Neural-network predictions for known or invented materials (not simulated directly)

La37Sc28Fe7GePd (P4/mmm) was studied in ML-r2SCAN meta-GGA, where its reflectivity for light of wavelength 633 nm equals 60.2 %.
Nb2VPt (P42/mmc) was studied in ML-r2SCAN meta-GGA, where its reflectivity for light of wavelength 633 nm equals 65.2 %.
Within ML-r2SCAN meta-GGA, Zr5Sc5AgBSb3As3 (P63/mcm) is found to have a reflectivity for light of wavelength 633 nm of 47.6 %.
Within ML-r2SCAN meta-GGA, monoclinic Ti$_{3}$CN$_{2}$ (C2/c) is found to have a reflectivity for light of wavelength 633 nm of 38.5 %.
tetragonal Sr$_{2}$YPt$_{4}$Sn$_{3}$ (P-4m2) was studied in ML-r2SCAN meta-GGA, where its reflectivity for light of wavelength 633 nm equals 51.2 %.
rhombohedral Ca$_{3}$YRh$_{8}$ (R3m) was studied in ML-r2SCAN meta-GGA, where its reflectivity for light of wavelength 633 nm equals 73.5 %.
La7SiSb2P2 (I4/mmm) was studied in ML-r2SCAN+rVV10, where its reflectivity for light of wavelength 633 nm equals 36.6 %.
rhombohedral Ir$_{10}$As$_{4}$P (R-3m) was studied in ML-r2SCAN meta-GGA, where its reflectivity for light of wavelength 633 nm equals 47.7 %.